Surrogate-model predictions

- 4H-SiC, complex of an Ag atom occupying a C lattice site and an As atom occupying a Si lattice site: surrogate HSE06 pair binding energy for neutral pair from neutral constituents (energy cost of separating the pair) 3.02 eV
- monoclinic Ga2O3, complex of a C atom occupying a Ga lattice site and a C atom occupying an O lattice site: estimated HSE06 pair binding energy for (C_Ga-C_O)⁰ formed from C_Ga¹⁺ + C_O¹⁻ (energy cost of separating the pair) 2.59 eV
- alpha-Al2O3 (R-3c), As on O's site next to interstitial N: surrogate HSE06 pair binding energy for (As_O-N_i)²⁻ formed from As_O¹⁻ + N_i¹⁻ (energy cost of separating the pair) -0.18 eV
- gallium nitride (GaN), complex of a S atom occupying a N lattice site and interstitial O: estimated HSE06 pair binding energy for (S_N-O_i)¹⁻ formed from S_N¹⁺ + O_i²⁻ (energy cost of separating the pair) 1.19 eV
- Si, complex of interstitial K and interstitial N: ML-estimated HSE06 pair binding energy for (K_i-N_i)⁰ formed from K_i¹⁺ + N_i¹⁻ (energy cost of separating the pair) 1.21 eV
- monoclinic HfO2 (P2_1/c), complex of a missing O atom and interstitial N: ML-estimated HSE06 pair binding energy for Fermi energy at the conduction band edge (energy cost of separating the pair) 0.59 eV
- indium gallium zinc oxide (InGaZnO4) (P2/m), complex of a Mn atom occupying an In lattice site and a Te atom occupying an O lattice site, chemically ordered alloy: ML-estimated HSE06 pair binding energy for Fermi energy at mid-gap (energy cost of separating the pair) 0.42 eV
- aluminum nitride (AlN), complex of a Mg atom occupying an Al lattice site and interstitial C: ML-HSE06 pair binding energy for (Mg_Al-C_i)³⁺ formed from Mg_Al¹⁻ + C_i⁴⁺ (energy cost of separating the pair) 2.97 eV